Machine-learning estimates, not calculations

## zinc-blende GaAs, Sr_Ga-Fe_i complex
ML-predicted HSE06 results
binding energy for all-neutral constituents: 1.18 eV